Estimates, from a fitted model

# ML-estimated Debye temperature [K]; ML-estimated thermal conductivity λ [W/(m K)]; ML-estimated bulk modulus K [gigapascals]
MnSi₂, 729 10.3 152
GaNa₀.₉₉Rb₀.₀₁Ge₃Se₈, 193 0.73 26.2
Rh2FGe (Fm-3m), 283 15.3 167
SGa₂Mg₂, 336 21.5 61
Ta₄SiNi, 342 12.3 231
Nd₂.₈₂Ce₀.₁₈Ni₁.₃₄Sn₇, 233 11.2 70
NdGa2Ge2, 272 23.2 76
BiPr₃O₇, 375 1.60 132
In₃CuY, 248 31.7 71
SnAu3, 144 40.6 116
Co₄LaGe₁₂, 376 9.6 114
AgP₂Y, 348 18.6 92
YFe2SiC, 485 6.2 149
Co₂CuSe₄, 254 3.75 100
HoBrO (P4/nmm, no. 129), 236 3.37 47.4
Mg4Cr7Ga6, 365 4.82 87
Pb₂NiEu, 163 11.6 55
ScRb₂KBr₂O₆, 248 0.98 32.0
KH₂C₃IO₃, 211 1.45 13.4
In₀.₄Co₀.₆Sb, 276 14.2 91
WIr₂Eu₂S₉, 242 3.01 70
YbSn4Au, 178 18.4 64
La₀.₂Ce₀.₈Sn₃, 207 18.2 57
MnMgLaO₄ (I4/mmm, no. 139), 488 3.67 137